Surrogate-model predictions

According to ML-estimated r2SCAN+rVV10, I-4 Zr3Te(110) on R-3m RbLuO2(0001) (remark: this method failed a lab check: work of separation) has an interfacial work of separation of 0.39 J/m².